ML estimates for known or invented materials:

We ran ML-HSE06 on Si_{Hf} in HfS₂ in R3̄m (remark: further charges may be stable) and found that its (0/−) defect level above the top of the valence band is 1.98 eV.

When amorphous 35.2Al₂O₃·43.8SiO₂·21.1Ta₂O₅ is calculated with ML-r2SCAN (remark: a learned potential made the glass), the formation energy per atom is -3.00 eV per atom.

We ran ML-r2SCAN+rVV10 with HSE06 band edges on N_{S} in As₂Se₂S in C2/m (Δμ at the growth limit of lowest defect ΔH_f) (remark: further charges may be stable) and found that its energy of defect formation with the Fermi level at the gap centre is 2.21 eV.

When C6H14O9 in C2/c is calculated with ML-r2SCAN, the shear modulus of elasticity is 9.3 GPa.

When a-Hf₄Se₉₆ is calculated with ML-r2SCAN+rVV10 (remark: a learned potential made the glass), the volumetric mass density is 4.33 g/cc.

We ran ML-r2SCAN on the (401̄) face of BaCuZn in C2/m and found that its surface energy γ is 0.55 J/m^2.

We ran an ML model of the study of adsorption in HSE06+D4 (starting from r2SCAN's structures) on the (001) surface of Hf2B in Pnma and found that its HSE06-D4 E_ad of O is -3.66 eV.

We ran ML-r2SCAN on the (01-13) surface of CaMg(SO4)2 in P-3m1 and found that its VBM depth below vacuum is 7.61 eV.

We ran ML-r2SCAN on a dilute S dopant in Re in P6₃/mmc and found that its solution energy referenced to the solute's elemental chemical potential is 1.93 eV.

When LiCaAs in Pnma is calculated with ML-r2SCAN, the total (electronic + ionic) dielectric constant is 16.0.

When amorphous Sb43Ga3Se54 is calculated with ML-r2SCAN+rVV10 (remark: a learned potential made the glass), the Young's modulus E is 20.8 GPa.

We ran ML-r2SCAN+rVV10 on the X2 oxyorthosilicate-structured Y₂SiO₅(001)/Ca(001) interface (remark: this method failed a lab check) and found that its interface separation energy is 1.10 J/m^2.

When the (110) face of C in Im3̄m is calculated with an ML model of the study of adsorption in HSE06+D4 (starting from r2SCAN's structures), the HSE06-D4 E_ad of F is -0.92 eV.

When Nb4CuC3 in P63/mmc is calculated with ML-r2SCAN, the bulk elastic modulus is 232 GPa.

When Be6Ge4Te5O5 in C2/c is calculated with ML-r2SCAN, the heat of formation is -1.30 eV per atom.

When the TaC(100)/ScPtAs(100) [F4̄3m] interface is calculated with ML-r2SCAN+rVV10 with HSE06 band edges (remark: this method failed a lab check), the φ_Bn is 0.73 eV.